Approximate values from a learned model for known or invented materials:

compound	symmetry	functional	electron effective mass [mₑ]
NaTeI	P21/c	ML-r2SCAN+rVV10	0.79
LiCsTe	P4/nmm	ML-r²SCAN	0.36